Estimates for ideal, clean interfaces

Within surrogate r2SCAN+rVV10, the La(111)–litharge-type SnO(001) interface (remark: this method failed a lab check: a work of adhesion's change between two substrates) is found to have a work of separation (WoS) of 0.95 J m-2.
cubic Fe$_{3}$O$_{4}$(100) with a tetragonal Sn(110) overlayer was studied in surrogate r2SCAN+rVV10, where its work of interfacial separation equals 1.04 J m-2.
P213 PtAl(100) on I4/mcm Ta5Si3(110) was studied in surrogate r2SCAN+rVV10, where its work of interfacial separation equals 3.61 J m-2.
Within surrogate r2SCAN+rVV10, Fm-3m NbC(100) on P4/nmm PrOBr(001) (remark: this method failed a lab check: work of separation) is found to have a work of interfacial separation of 0.38 J m-2.